# Estimates from a network trained on simulations for known or invented materials (not first-principles results)

According to ML-r2SCAN+U, Br4 Cs2 F2 Pu1 (C2/m) has a density of 4.8 g/cm³.